Estimates, from a fitted model

Columns: ML-estimated Debye temperature [K]; ML-estimated thermal conductivity [W/(cm K)]; ML-estimated highest phonon frequency [cm-1]
SO6: 187 0.0211 1614
trigonal Te2S (P-3m1): 163 0.0156 268
La0.25Y0.75 intermetallic: 201 0.104 144
YbRuIn5: 211 0.286 207
cubic TaAlPd2 intermetallic (Fm-3m): 207 0.110 252
NbBiPt: 201 0.0375 192
V2ZnS: 431 0.079 420
samarium iridium germanide (SmIr2Ge2): 269 0.166 283
Ba0.85As12Ir1.6Pt2.4: 290 0.0383 289
tetragonal Rb2GeCl4 (I4/mmm): 172 0.0058 235
strontium gallium arsenide (SrGa2As2): 292 0.0414 260
ZrPd2Pb intermetallic: 176 0.087 159
La3Ge7: 266 0.117 217
Ti2AlC0.1N0.9: 734 0.291 610
thallium cesium iodide (Tl0.8Cs0.2I): 96.2 0.00294 86.9
TeOs2: 210 0.129 250